Estimates, from a fitted model

# ML-estimated bulk modulus [gigapascals]; ML-estimated total thermal conductivity [W m⁻¹ K⁻¹]; ML-estimated Young's modulus [GPa]
Sr2YCu3O7 is 118 6.5 170
Pr2Si4CN6 is 153 5.8 250
Y6Ga2IrS14 is 76 1.39 90
VPd3.2S0.8 is 162 3.35 160
BaCe0.5Y0.5O2.925 is 107 2.86 140
ScOSi is 122 8.1 190
CaMnC2O6 is 95 3.76 100
Al1.96Fe0.04O3 is 234 18.5 360
NaGaTi2O6 is 123 3.18 170
LiV6Mo12 is 235 54 210
PrPO3 is 103 2.76 120
SbNbCr2O8 (P42/mnm) is 186 6.3 280
Au0.8Pd0.2 is 175 198 100
BaO3 (Pm-3m) is 63 1.74 70
Ba3O is 9.8 3.43 11
Na4Cd4Te3Se3 is 28.9 0.78 35